Neural-network predictions for known or invented materials.

Fm-3m Li2Te(111) on R-3m RbErS2(0001) was studied in ML-r2SCAN+rVV10 (remark: this method failed a lab check), where its work of separation per unit area equals 0.23 J/m².
SnSe(100) (Pnma) on a KLaO₂(101̄4) substrate was studied in ML-r2SCAN+rVV10 (remark: this method failed a lab check), where its work of separation per unit area equals 0.59 J/m².
KCuO₂(110) on a SiO₂(101) (P4₁2₁2) substrate was studied in ML-r2SCAN+rVV10 (remark: this method failed a lab check), where its work of separation per unit area equals 1.28 J/m².
LiGa(111) on an InGaP₂(100) [zincblende (110)] substrate was studied in ML-r2SCAN+rVV10 (remark: this method failed a lab check), where its work of separation per unit area equals 1.04 J/m².
Within ML-r2SCAN+rVV10, I4/mcm CuAl2(211) on P63/mmc Co(0001) (remark: this method failed a lab check) is found to have a work of separation per unit area of 3.62 J/m².
Within ML-r2SCAN+rVV10, Pm-3m ScPt3(100) on C2/m Ni3Sn4(001) (remark: this method failed a lab check) is found to have a work of separation per unit area of 3.32 J/m².
Pt₂Si(112) on a La₂TiO₅(010) substrate was studied in ML-r2SCAN+rVV10 (remark: this method failed a lab check), where its work of separation per unit area equals 1.18 J/m².
SrAs(101̄0) on an InP(111)B substrate, fit 2 was studied in ML-r2SCAN+rVV10 (remark: this method failed a lab check), where its work of separation per unit area equals 1.47 J/m².
Within ML-r2SCAN+rVV10, Ba₄As₂O(001) on a ZrS₃(001) substrate (remark: this method failed a lab check) is found to have a work of separation per unit area of 0.59 J/m².
Within ML-r2SCAN+rVV10, MgO(100) on a Ta(110) substrate (remark: this method failed a lab check) is found to have a work of separation per unit area of 1.22 J/m².
ZrRh₃(100) on a TiSi₂(010) (Fddd) substrate, fit 2 was studied in ML-r2SCAN+rVV10 (remark: this method failed a lab check), where its work of separation per unit area equals 5.20 J/m².
KMgF₃(110) on a TiB(001) substrate was studied in ML-r2SCAN+rVV10 (remark: this method failed a lab check), where its work of separation per unit area equals 1.36 J/m².
Within ML-r2SCAN+rVV10, Ta₅B₆(010) on a ScNiBi(100) substrate (remark: this method failed a lab check) is found to have a work of separation per unit area of 3.17 J/m².
Within ML-r2SCAN+rVV10, GdScO₃(001) on a PrHg(110) substrate (remark: this method failed a lab check) is found to have a work of separation per unit area of 1.91 J/m².
Within ML-r2SCAN+rVV10, HfW₂(111) on a HfN(100) substrate (remark: this method failed a lab check) is found to have a work of separation per unit area of 4.26 J/m².
MgGeAs₂(100) on a Ta₃N₅(110) substrate was studied in ML-r2SCAN+rVV10 (remark: this method failed a lab check), where its work of separation per unit area equals 1.12 J/m².
P63/mmc NiSb(10-11) on Pnma YCuS2(100) was studied in ML-r2SCAN+rVV10 (remark: this method failed a lab check), where its work of separation per unit area equals 1.14 J/m².
Within ML-r2SCAN+rVV10, triclinic HfZrO₄(110) [baddeleyite (110)] on a CuGaO₂(011̄2) substrate (remark: this method failed a lab check) is found to have a work of separation per unit area of 1.31 J/m².
Within ML-r2SCAN+rVV10, V(100) on a Lu₂O₃(100) substrate (remark: this method failed a lab check) is found to have a work of separation per unit area of 2.01 J/m².
β-MoTe₂(001) on a LaRu₂(111) substrate was studied in ML-r2SCAN+rVV10 (remark: this method failed a lab check), where its work of separation per unit area equals 1.47 J/m².
KBr(100) on a SiS₂(100) substrate was studied in ML-r2SCAN+rVV10 (remark: this method failed a lab check), where its work of separation per unit area equals 0.13 J/m².
Within ML-r2SCAN+rVV10, Cu₁₅Si₄(100) on a PtCoO₂(011̄2) substrate (remark: this method failed a lab check) is found to have a work of separation per unit area of 2.26 J/m².
Pnma Ni2Si(001) on I-42d CuInS2(110) was studied in ML-r2SCAN+rVV10 (remark: this method failed a lab check), where its work of separation per unit area equals 1.74 J/m².
Nb₅Te₄(100) on a Ti₃Al(0001) substrate was studied in ML-r2SCAN+rVV10 (remark: this method failed a lab check), where its work of separation per unit area equals 1.69 J/m².
SrBi₂Ta₂O₉(100) on a SrCN₂(011̄2) substrate was studied in ML-r2SCAN+rVV10 (remark: this method failed a lab check), where its work of separation per unit area equals 1.03 J/m².
Within ML-r2SCAN+rVV10, ZnF₂(100) on a CaBr₂(010) substrate, fit 2 (remark: this method failed a lab check) is found to have a work of separation per unit area of 0.86 J/m².
Within ML-r2SCAN+rVV10, Ia-3 Gd2O3(110) on P-3m1 MgO2H2(0001) (remark: this method failed a lab check) is found to have a work of separation per unit area of 1.00 J/m².
Within ML-r2SCAN+rVV10, FeRh(110) on a MgO(100) substrate, fit 2 (remark: this method failed a lab check) is found to have a work of separation per unit area of 0.97 J/m².
Within ML-r2SCAN+rVV10, Fm-3m Cu(111) on R-3m KPrTe2(0001) (remark: this method failed a lab check) is found to have a work of separation per unit area of 0.36 J/m².
Within ML-r2SCAN+rVV10, Au(110) on a FeSi(110) substrate (remark: this method failed a lab check) is found to have a work of separation per unit area of 2.93 J/m².
Pm-3m VRh3(111) on I4/mcm W5Si3(101) was studied in ML-r2SCAN+rVV10 (remark: this method failed a lab check), where its work of separation per unit area equals 5.09 J/m².
P63/mmc Pt2Si3(10-10) on I4/mcm Fe2B(001) was studied in ML-r2SCAN+rVV10 (remark: this method failed a lab check), where its work of separation per unit area equals 3.33 J/m².